Predictions of a model fitted to DFT

| compound | symmetry | theory | result |
|---|---|---|---|
| CaAsP2 | #2 | ML-DFT-r2SCAN | plasma frequency ωp 0.55 eV |
| VIr3 | #194 | ML-DFT-r2SCAN | plasma frequency ωp 4.92 eV |
| Y3Bi4 | I4/mmm | ML-DFT-r2SCAN | plasma frequency ωp 4.15 eV |
| BaZn8SiAg3RhN | #33 | ML-r2SCAN, from the Fermi surface | mean plasma energy ħω_p 3.47 eV |
| PtInZnAl | #99 | ML-DFT-r2SCAN | plasma frequency ωp 6.67 eV |
| LaCu6Au6 | #71 | ML-DFT-r2SCAN | plasma frequency ωp 4.74 eV |
| Pd5CuBi2 | #51 | ML-DFT-r2SCAN | plasma frequency ωp 3.74 eV |
| Sr2RhPd4Sn3 | #115 | ML-DFT-r2SCAN | plasma frequency ωp 3.90 eV |